OsPt5 (C2/m) | ML-r2SCAN meta-GGA | estimated bandgap energy 0.00 eV
Sc$_{2}$MoNiO$_{6}$ (No. 14), (010) face, from the bulk band edges | ML-HSE06 hybrid DFT | ionization potential (IP) 5.49 eV
Mo$_{12}$Li$_{7}$S$_{16}$ (No. 1), (001) face | ML-DFT (PBEsol) | surface energy γ 0.50 J/m2
a-Al$_{2}$O$_{3}$ covered by Nb$_{3}$Cd | ML-r2SCAN meta-GGA (remark: a learned potential made the glass; this method failed a lab check) | effective work function 3.85 eV
R-3m RbNdS2(10-14) on I-42d CuInS2(110) | ML-r2SCAN+rVV10 with HSE06 band edges (remark: 4f levels left out) | valence band offset ΔE$_{v}$ (positive if lower in CuInS$_{2}$) -0.95 eV
4H-SiC–a-Zn$_{0.7}$Ga$_{0.3}$O$_{0.7}$N$_{0.3}$ interface | ML-r2SCAN with hybrid band edges (remark: a learned potential made the glass; this method failed a lab check) | electron tunneling barrier -1.59 eV
amorphous TaTeS (atomic ratio Ta:Te:S = 13:62:25) | ML-r2SCAN with HSE06's shift (remark: a learned potential made the glass; this method failed a lab check) | estimated Tauc gap energy E$_{T}$ 0.77 eV
SrSi$_{2}$S$_{5}$ (No. 122), strontium self-interstitial (Sr$_{\mathrm{i}}$), growth conditions giving the lowest defect formation energy | ML-r2SCAN+rVV10 with HSE06 band edges (remark: further charges may be stable) | defect formation enthalpy with the Fermi energy at midgap 2.97 eV